At the ML-r2SCAN meta-GGA level, S and Sr on each other's sites in SrLa2O3S (space group R3m) (charge: 0) shows a formation energy of a close antisite pair of 7.93 eV.

At the ML-r2SCAN meta-GGA level, the Ni_Rh + Rh_Ni antisite pair in Ni31Rh12 (space group P321) (charge: 0) shows a formation energy of a close antisite pair of -0.22 eV.

According to ML-r²SCAN+rVV10, the Mg_Hg + Hg_Mg antisite pair in Mg3HgTe4 (space group P-43m) (charge: 0) has a formation energy of a close antisite pair of 0.00 eV.

According to ML-r2SCAN meta-GGA, the Rh_Sr + Sr_Rh antisite pair in SrRh2Si9 (space group C2/c) (charge: 0) has a formation energy of a close antisite pair of 4.68 eV.

At the ML-r2SCAN meta-GGA level, the Y_Te + Te_Y antisite pair in Y4BTe3 (space group Cmmm) (charge: 0) shows a formation energy of a close antisite pair of 5.96 eV.

According to ML-r2SCAN meta-GGA, Os and Zr on each other's sites in Zr5Os4Ag (space group P4/mmm) (charge: 0) has a formation energy of a close antisite pair of 3.29 eV.

At the ML-r2SCAN meta-GGA level, the Mn_Fe + Fe_Mn antisite pair in Fe3MnC (space group R-3m) (charge: 0) shows a formation energy of a close antisite pair of 0.12 eV.

According to ML-r2SCAN meta-GGA, Pd/V site exchange in V4PdP (space group P4/mcc) (charge: 0) has a formation energy of a close antisite pair of 0.72 eV.